Surrogate-model predictions

## 4H-SiC in P63mc, nearest-neighbor pair of the silicon vacancy and lanthanum substituting for carbon
surrogate HSE06 results
remark: shallow levels aren't counted
(+3/+2) level measured from the valence band maximum: 0.13 eV

## wurtzite AlN in P63mc, first-neighbour pair formed by B at a site normally held by Al and Lu substituting for Al
ML-estimated HSE06 results
complex binding energy, B_Al(+1) + Lu_Al(0) → B_Al–Lu_Al(+1): 0.61 eV

## HfZrO4 in Pc, complex of nitrogen in place of one oxygen atom and substitutional yttrium on the zirconium sublattice, an ordered alloy
estimated HSE06 results
stabilization energy of the pair in N_O(+2) + Y_Zr(-1) → N_O–Y_Zr(+1): 0.43 eV

## quartz-type GeO2, one Cl atom in place of a host O atom and a single F atom replacing O side by side
ML-predicted HSE06 results
binding energy for Cl_O(+1) + F_O(-1) → Cl_O–F_O(0): 1.53 eV

## silicon, Si vacancy next to a Na_i interstitial
ML-HSE06 results
remark: shallow levels aren't counted
-1/-2 level, VBM-referenced: 1 eV

## HfO2 in Pca21, Na_Hf-Te_O pair
ML-estimated HSE06 results
binding energy (positive if they attract) (between neutral defects): 4.16 eV

## Al2O3, Re_Al with a neighbouring V_Al carrying total charge -1, corundum
ML-r2SCAN results
migration barrier: 3.11 eV

## C in Fd-3m, Fe_i defect in the first coordination shell of substitutional Ge on the C site
ML-predicted HSE06 results
binding energy (positive if they attract) (Fermi level at the conduction band's bottom): 0.84 eV

## monoclinic ZrO2, Na on Zr's site next to interstitial O
ML-predicted HSE06 results
remark: shallow levels aren't counted
0/-1 level relative to the VBM: 1.21 eV

## bulk hexagonal BN, Cd substituting for B in the first coordination shell of C on the B sublattice
ML-estimated HSE06 results
complex binding energy for total charge -1: 0.59 eV

## hexagonal La2O3, Lu on La's site next to a vacancy of La
ML-HSE06 results
binding energy of the pair in charge state -1: 0.4 eV